Calculated results with some random noise added

approximate HSE06 hybrid DFT gives the Be-Ti pair (Be_Ga–Ti_Ga) in beta-Ga2O3 [C2/m] a binding energy (positive if they attract) (Be_Ga(0) + Ti_Ga(+1) → Be_Ga–Ti_Ga(+1)) of -0.04 eV.

approximate HSE06 hybrid DFT gives the In-Si pair (In_Ga–Si_Ga) in zinc blende GaAs [F-43m] a binding energy (positive if they attract) (In_Ga(0) + Si_Ga(+1) → In_Ga–Si_Ga(+1)) of -0.12 eV.

approximate HSE06 hybrid DFT gives Lu on Hf's site next to Nb on Hf's site in monoclinic HfO2 [P21/c] a binding energy (positive if they attract) (Lu_Hf(-1) + Nb_Hf(0) → Lu_Hf–Nb_Hf(-1)) of 0.14 eV.

approximate HSE06 hybrid DFT predicts that the Ti-C pair (Ti_Si–C_i) in 4H-SiC has a binding energy (positive if they attract) (Ti_Si(0) + C_i(-1) → Ti_Si–C_i(-1)) of 1.61 eV.

approximate HSE06 hybrid DFT gives B on Be's site next to F on O's site in wurtzite BeO [P63mc] (remark: B_Be–F_O(-4) can rearrange into a lower defect; B_Be–F_O(-4) may not be converged; B_Be–F_O can rearrange into a lower defect) a binding energy (positive if they attract) (B_Be(-3) + F_O(-1) → B_Be–F_O(-4)) of 1.76 eV.

approximate HSE06 hybrid DFT predicts that the Mg-Si pair (Mg_Hf–Si_Hf) in monoclinic ordered Hf0.5Zr0.5O2 [Pc] (an ordered alloy) (remark: the host may rearrange around Mg_Hf–Si_Hf(+1); a lower state of Mg_Hf–Si_Hf(+1) may be missing; the host may rearrange around Mg_Hf(0)) has a binding energy (positive if they attract) (Mg_Hf(0) + Si_Hf(+1) → Mg_Hf–Si_Hf(+1)) of 1.1 eV.

approximate HSE06 hybrid DFT gives the C-F pair (C_Al–F_O) in alpha-Al2O3 (remark: C_Al–F_O can rearrange into a lower defect) a binding energy (positive if they attract) (C_Al(+1) + F_O(+1) → C_Al–F_O(+2)) of 0.56 eV.

approximate HSE06 hybrid DFT gives B on Al's site next to Zr on Al's site in wurtzite AlN [P63mc] a binding energy (positive if they attract) (B_Al(+1) + Zr_Al(+1) → B_Al–Zr_Al(+2)) of -0.01 eV.

approximate HSE06 hybrid DFT predicts that the Be-vacancy pair (Be_Ga–V_Sb) in GaSb-I (remark: v_Sb can rearrange into a lower defect) has a binding energy (positive if they attract) (Be_Ga(-1) + v_Sb(+1) + 2 h⁺ → Be_Ga–v_Sb(+2)) of 0.27 eV.

approximate HSE06 hybrid DFT predicts that the O-O pair (O_C–O_C) in cubic C [Fd-3m] has a binding energy (positive if they attract) (O_C(0) + O_C(+1) → O_C–O_C(+1)) of 5.2 eV.

approximate HSE06 hybrid DFT gives an oxygen–scandium divacancy (V_O–V_Sc) in bixbyite Sc2O3 (remark: the host may rearrange around v_O–v_Sc(+2)) a binding energy (positive if they attract) (v_O(+2) + v_Sc(0) → v_O–v_Sc(+2)) of 1.67 eV.

approximate HSE06 hybrid DFT predicts that the Al-Na pair (Al_Si–Na_i) in diamond cubic Si has a binding energy (positive if they attract) (between neutral defects) of 1.5 eV.

approximate HSE06 hybrid DFT gives the Sc-Ga pair (Sc_Ga–Ga_i) in wurtzite GaN [P63mc] (remark: Sc_Ga–Ga_i(+1) has rearranged away from the named sites) a binding energy (positive if they attract) (Sc_Ga(0) + Ga_i(+1) → Sc_Ga–Ga_i(+1)) of 0.47 eV.

approximate HSE06 hybrid DFT gives N on Ge's site next to a vacancy of Ge in diamond-cubic Ge [Fd-3m] a binding energy (positive if they attract) (N_Ge(0) + v_Ge(-1) → N_Ge–v_Ge(-1)) of 1.72 eV.

approximate HSE06 hybrid DFT predicts that F on O's site next to F on O's site in α-quartz GeO2 [P3121] has a binding energy (positive if they attract) (F_O(-1) + F_O(-1) → F_O–F_O(-2)) of -0.29 eV.

approximate HSE06 hybrid DFT predicts that Zr on In's site next to interstitial O in bixbyite In2O3 [Ia-3] has a binding energy (positive if they attract) (Zr_In(+1) + O_i(0) → Zr_In–O_i(+1)) of 0.61 eV.

approximate HSE06 hybrid DFT gives F on O's site next to a vacancy of Si in Si2N2O [Cmc21] (remark: the host may rearrange around F_O–v_Si(0); v_Si can rearrange into a lower defect) a binding energy (positive if they attract) (F_O(+1) + v_Si(-1) → F_O–v_Si(0)) of 3.75 eV.

approximate HSE06 hybrid DFT predicts that Sr on La's site next to interstitial H in hexagonal La2O3 [P-3m1] has a binding energy (positive if they attract) (Sr_La(-1) + H_i(+1) → Sr_La–H_i(0)) of 0.35 eV.

approximate HSE06 hybrid DFT predicts that the Ga-Na pair (Ga_Sn–Na_Sn) in tetragonal SnO has a binding energy (positive if they attract) (between neutral defects) of 0.54 eV.

approximate HSE06 hybrid DFT predicts that the N-P pair (N_O–P_Si) in hafnon (HfSiO4) (remark: N_O–P_Si(-4) has rearranged away from the named sites; some electrons of N_O–P_Si(-4) may be the host's own; some electrons of P_Si(-5) may be the host's own; P_Si(-5) may not be converged) has a binding energy (positive if they attract) (Fermi level at the conduction band's bottom) of -1.24 eV.

approximate HSE06 hybrid DFT predicts that the P-P pair (P_S–P_S) in molybdenite (MoS2) [P63/mmc] (remark: P_S–P_S(0) has its parts in two layers) has a binding energy (positive if they attract) (between neutral defects) of 0.77 eV.